ML-DFT-r2SCAN gives Al5 In1 Sc1 [P4/mmm] a bulk modulus of 78 GPa.

ML-DFT-r2SCAN gives Ag1 Ba3 I1 O7 [Cmcm] an estimated band gap of 1.18 eV.

ML-DFT-r2SCAN predicts that the (110) surface of Ba2Sc2O5 [Cc] (from the bulk band edges) has an ionization energy of 4.35 eV.

ML-r²SCAN+rVV10 with HSE06 band edges gives Mo₅Ge₃(100) deposited on monoclinic HfZrO₄(001) [ferroelectric hafnia (100)] (remark: this method failed a lab check) a φBn of 1.43 eV.

ML-r²SCAN+rVV10 on a learned potential's paths gives silver diffusing interstitially in Ag1 Ba1 Se2 Tb1 Te1 [Cmcm] (ion charge: 1, path: the easiest) a diffusion energy barrier of 0.49 eV.

ML-DFT-r2SCAN gives the (110) surface of GaTaO4 [I41/a] an ionization energy of 7.83 eV.

ML-DFT-PBEsol gives Al3 Ni1 Sr1 [Pnma] an electron-phonon resistivity at 300 K of 26.0 micro-ohm cm.

ML-r²SCAN with HSE06's shift gives glassy scandium aluminum silicon oxynitride (Sc₀.₃₅Al₀.₃₄Si₀.₃₁O₀.₉₅₂N₀.₄₆₉) (remark: a learned potential made the glass; this method failed a lab check) an estimated Tauc band gap of 4.44 eV.

ML-r²SCAN+U and HSE06 gives Cd1 Cr2 O6 Sn1 [R3] a static εr of 11.9.

ML-DFT-HSE06 gives glassy S₀.₅₃Sb₀.₂₄Te₀.₂₃ (remark: a learned potential made the glass) an estimated Eg excluding tail states of 1.49 eV.

ML-r²SCAN+U+rVV10 predicts that Cl2 Cs2 F4 Te1 [I4/mmm] has a formation energy of -2.28 eV per atom.

ML-DFT-r2SCAN gives a WAl/amorphous HfO₂ gate stack (remark: a learned potential made the glass) an unrelaxed W_sep of 2.22 J m⁻².

ML-HSE06+D3 gives C7 Co8 F8 S8 Si1 V8 [Cm] an estimated band gap of 0.33 eV.

ML-DFT-HSE06 gives Ba2 O4 Si1 [P4/m] an estimated band gap of 5.77 eV.

ML-HSE06+SOC predicts that the junction between Al₀.₆₈₇₅Ga₀.₃₁₂₅As₀.₄₃₇₅P₀.₅₆₂₅ and In₀.₅Al₀.₅As₀.₆₂₅P₀.₃₇₅, (001) orientation, at the in-plane lattice constant of GaAs (remark: this method failed a lab check) has a valence band offset of Al₀.₆₈₇₅Ga₀.₃₁₂₅As₀.₄₃₇₅P₀.₅₆₂₅ with respect to In₀.₅Al₀.₅As₀.₆₂₅P₀.₃₇₅ of -0.24 eV.

ML-r²SCAN+U+rVV10 predicts that SrTiVPb2O7 [P63/m] has a hole effective mass mh* of 10.6 mₑ.

ML-DFT-r2SCAN gives a (001)-oriented Na13 Sn2 surface [P-1] a WF of 2.60 eV.

ML-DFT-HSE06 predicts that In4 Se7 Sn1 [Pc] (remark: without LO-TO splitting) has a highest Γ-point phonon frequency of 244 cm⁻¹.

ML-r²SCAN+rVV10 gives melt-quenched amorphous Sn₀.₄₈Na₀.₂₂In₀.₁₉Sb₀.₁₁ (remark: a learned potential made the glass) a formation energy per atom (E_form) of -0.04 eV per atom.

ML-r²SCAN+rVV10 with HSE06 band edges predicts that Fm-3m PbSe(100) on P63/mmc MoS2(0001) has a valence band offset of PbSe with respect to MoS₂ of 0.99 eV.

ML-r²SCAN, quasi-harmonic to first order gives Hf4NiAs [P31m] a direction-averaged linear expansion coefficient αL(300 K) computed with the r2SCAN functional of 8.7 10⁻⁶/K.

ML-DFT-r2SCAN predicts that H1 La1 O2 [Pnma] (T/K = 300) has a κ_lat without phonon-isotope scattering of 4.8 W m-1 K-1.

ML-DFT-r2SCAN predicts that Ti15Si3Sn3C7 [Cmmm] has a plasma frequency ωp of 2.61 eV.

an ML model of the study of a defect (r²SCAN, against HSE06's band edges) gives a hydrogen interstitial defect in La4 O12 Sn3 [P-1] (remark: further charges may be stable) an E_f(defect) at EF = (EV + EC)/2 for the most favorable chemical potentials of -0.10 eV.